Machine-learning estimates, not calculations

formula	space group	case	method	result
4H-SiC	P63mc	S on Si's site next to Ti on Si's site	surrogate hybrid DFT (HSE06)	pair binding energy (positive = bound) for S_{Si} (q = 0) + Ti_{Si} (q = 0) -> (S_{Si}-Ti_{Si}) (q = 0) 0.53 eV
monoclinic HfO2	-	Mg–Ni defect pair (MgHf–NiHf)	ML-hybrid DFT (HSE06)	pair binding energy (positive = bound) for Mg_{Hf} (q = -2) + Ni_{Hf} (q = 0) -> (Mg_{Hf}-Ni_{Hf}) (q = -2) 0.5 eV
monoclinic Ga2O3	-	O–Na defect pair (O_{Ga}–Na_{i})	ML-estimated hybrid DFT (HSE06)	pair binding energy (positive = bound) for neutral pair from neutral constituents 2.79 eV
cubic Y2O3	Ia-3	La on Y's site next to Mn on Y's site	estimated hybrid DFT (HSE06)	pair binding energy (positive = bound) for La_{Y} (q = 0) + Mn_{Y} (q = 0) -> (La_{Y}-Mn_{Y}) (q = 0) 0.28 eV